Estimates, from a fitted model

For each compound: ML-estimated band-gap energy [eV]; ML-estimated thermal conductivity [W/(cm K)]; ML-estimated bulk modulus [GPa]
CoGe2S2N2 = 2.14 0.084 58
tetragonal Ca2CdI2O2 [No. 139] = 3.91 0.0188 36
InP0.2Sb0.8 = 0.24 0.0420 52
MnTi0.75Ba0.25O3 = 2.12 0.0227 160
Cd0.2Ga0.8Sb0.85Te0.15 = 0.71 0.0448 55
GdRb3P2S8 = 3.28 0.0080 21
Cs2HgGe2Se6 = 2.08 0.00411 17
Fe2SeO2 = 1.07 0.0420 90
monoclinic MnBi1.8Sb0.2S4 [No. 12] = 0.93 0.0085 36
PTe5Cu6F = 0.97 0.0097 48
La1.25Ti0.75O2.28N0.66 = 2.48 0.0226 150
NaCd3Te2 = 1.02 0.0060 28
AlCo2O2N = 1.78 0.072 170
HgBaGeO4 = 3.27 0.0160 74
BaSi0.9Hf0.1N2 = 3.62 0.0321 110
SiBi = 0.74 0.108 38
Pb0.94Sn0.1Se0.9Te0.06 = 0.15 0.0099 51
HoZn3BrO4 = 3.73 0.0316 90
K2TmTl2S4 = 2.26 0.0094 30
Cd5Ga4S10 = 2.75 0.0241 54
NaNi2F7 = 2.22 0.0269 40
BeSb2Sr2 = 0.96 0.0172 42
Zn0.9Mg0.1Se = 2.77 0.053 63
Pb3Cu6Mg3Se4S8 = 1.17 0.0157 59
InTl2GdSe4 = 1.50 0.0054 33
SrCaZnN2 = 1.89 0.0338 80
Na2ZnGe0.03Sn1.97S6 = 2.88 0.0130 23
Be0.56Zn0.44O = 5.61 0.190 170
tetragonal SnSrK2S4 [No. 121] = 3.19 0.0126 24
KNb0.52Ta0.48O3 = 3.21 0.080 170
Li0.2Zn0.8Ga0.62Ge1.38N3 = 3.22 0.142 170
V0.02BiAs0.98O4 = 3.45 0.0233 110